Machine-learning estimates for possibly hypothetical materials (not simulated directly).

formula  space group  method  result
triclinic TeTi₅(PO₄)₆  P1̄  ML-r2SCAN+U  conduction-band effective mass 24.3 mₑ
orthorhombic Tb₆NiSb₁₂Au₂  Pmmm  ML-DFT (r2SCAN)  modulus of rigidity 33.4 GPa